Surrogate-model predictions for real and hypothetical materials (not simulated directly).

ML-HSE06 gives Ba₁₇NaBi₇B₇N₈ [P4/nmm, #129] an estimated bandgap of 0.00 eV.
ML-r2SCAN predicts that the (001) surface of Y₃Zn₃CdHgRu₂ [P2/m, #10] has a work function Φ of 3.86 eV.
ML-HSE06+SOC predicts that GaP0.5625Sb0.4375/Ge on Si0.5Ge0.5(110) (remark: this method failed a lab check) has a barrier height for holes going from GaP₀.₅₆₂₅Sb₀.₄₃₇₅ to Ge of -0.27 eV.
ML-DD-RSH-CAM predicts that a native Ta interstitial (Taᵢ) in M-fergusonite SmTaO₄ (remark: further charges may be stable; 4f levels left out) has a (0/-) charge transition level above the VBM of 5.51 eV.